Estimates, from a fitted model

# ML-estimated Debye temperature Θ_D [K]; ML-estimated volume per atom [Å³]; ML-estimated highest phonon frequency [cm⁻¹]; ML-estimated melting temperature [K]; ML-estimated room-temperature thermal conductivity [W/(m K)]
SrAs2, 243 26 230 1307 1.23
NaGe2P2, 314 22 390 961 4.26
MgSi3GeN6, 804 11.1 1100 1921 11.3
Sc(SiNi)2, 459 13.8 460 1804 36.2
NbAl2Pd5, 304 14.7 310 1624 14.5
Ce3Gd, 136 34 160 971 6.8
LaFe3Ta4O12 (No. 204), 441 11.7 800 1814 2.14
Fe0.23Rh1.77 (No. 221), 447 13.7 240 1921 69
CeSiGa, 367 22 370 1675 3.11
Ta0.95Ru1.05, 290 15.8 170 2505 22.6
Nb2Er2.07Si1.93, 315 19.8 330 2181 11.4
RbHfBiS3, 191 27 330 1271 0.70
Co0.2Al0.8, 532 14.9 420 1220 22.1
TaPRu (No. 62), 402 14.0 420 2271 8.5
BaRuFeAs2, 282 21 280 1532 2.34
ZnBNi3, 415 10.3 610 1329 30.7
TbCo4Sb12, 294 22 260 1217 4.19
YbNi2Si2C, 368 13.1 650 1666 18.6
Al1.01Co0.495Ni0.4802Pt0.0148, 524 12.0 370 1698 38.7
K3IrO4, 256 17.3 670 1070 2.19
GaB2Os2, 435 10.9 730 1894 23.1
Ru2Mn3Si, 450 12.9 360 1746 12.1
Mn2SnPt, 233 16.2 200 1513 8.1
SiRh3 (No. 166), 378 13.3 350 1779 15.3